Properties predicted by machine learning for possibly hypothetical materials (not simulated directly).

At the ML-r2SCAN meta-GGA level, CHf3NS in P-3m1 shows an imaginary part of the dielectric constant due to interband transitions at 1.5 eV of 29.1.
According to ML-r2SCAN meta-GGA, Ag40Ir3Ru2 in I4/m has an imaginary part of the dielectric constant due to interband transitions at 1.5 eV of 26.5.
At the ML-r²SCAN+rVV10 level, BaBi2CaPt2 in P-3m1 shows an imaginary part of the dielectric constant due to interband transitions at 1.5 eV of 11.6.
At the ML-r2SCAN meta-GGA level, Al2Fe5Hf4 in P2/m shows an imaginary part of the dielectric constant due to interband transitions at 1.5 eV of 26.8.
At the ML-r2SCAN meta-GGA level, Hf4MoNi in F-43m shows an imaginary part of the dielectric constant due to interband transitions at 1.5 eV of 30.5.
According to ML-r2SCAN meta-GGA, BaPtSi2 in Cmcm has an imaginary part of the dielectric constant due to interband transitions at 1.5 eV of 13.0.
According to ML-r2SCAN meta-GGA, GaMg2NSi in I4/mmm has an imaginary part of the dielectric constant due to interband transitions at 1.5 eV of 13.3.
At the ML-r2SCAN meta-GGA level, Y9Zn3Os14 in P4/mmm shows an imaginary part of the dielectric constant due to interband transitions at 1.5 eV of 32.9.
According to ML-r²SCAN+rVV10, Ag2BaBi2Ca in P-3m1 has an imaginary part of the dielectric constant due to interband transitions at 1.5 eV of 8.9.
According to ML-r²SCAN+rVV10, SnBi3Se4 in Amm2 has an imaginary part of the dielectric constant due to interband transitions at 1.5 eV of 18.0.
According to ML-r²SCAN+rVV10, AlLa5Te4 in I4 has an imaginary part of the dielectric constant due to interband transitions at 1.5 eV of 8.8.
At the ML-r2SCAN meta-GGA level, MoSc2Ti in P4/mmm shows an imaginary part of the dielectric constant due to interband transitions at 1.5 eV of 22.5.
At the ML-r2SCAN meta-GGA level, As2CdSn2 in I41/amd shows an imaginary part of the dielectric constant due to interband transitions at 1.5 eV of 10.5.
According to ML-r2SCAN meta-GGA, Al2In2Pd in I41/amd has an imaginary part of the dielectric constant due to interband transitions at 1.5 eV of 36.3.
At the ML-r2SCAN meta-GGA level, Ba2MgPd6Sn in C2/m shows an imaginary part of the dielectric constant due to interband transitions at 1.5 eV of 18.4.
According to ML-r2SCAN meta-GGA, Ho4Ni3V in Pmmm has an imaginary part of the dielectric constant due to interband transitions at 1.5 eV of 21.5.
At the ML-r2SCAN meta-GGA level, Y3Pd2Al7 in R-3m shows an imaginary part of the dielectric constant due to interband transitions at 1.5 eV of 19.6.
According to ML-r2SCAN meta-GGA, Al2In3PtTa2W2Zn3 in P3m1 has an imaginary part of the dielectric constant due to interband transitions at 1.5 eV of 21.8.
At the ML-r²SCAN+rVV10 level, Sr4Te5Y in I4/m shows an imaginary part of the dielectric constant due to interband transitions at 1.5 eV of 0.416.
At the ML-r2SCAN meta-GGA level, IrPd2Sc8 in C2/m shows an imaginary part of the dielectric constant due to interband transitions at 1.5 eV of 22.7.
At the ML-r2SCAN meta-GGA level, LaPPd2Sn in P4/nmm shows an imaginary part of the dielectric constant due to interband transitions at 1.5 eV of 14.6.
At the ML-r²SCAN+rVV10 level, BiHg8In10SnTe4 in Pm shows an imaginary part of the dielectric constant due to interband transitions at 1.5 eV of 38.5.
At the ML-r2SCAN meta-GGA level, Ca3Cu3Mg in P21/m shows an imaginary part of the dielectric constant due to interband transitions at 1.5 eV of 13.9.
According to ML-r2SCAN meta-GGA, Ga3La2Ta4 in Cmce has an imaginary part of the dielectric constant due to interband transitions at 1.5 eV of 29.2.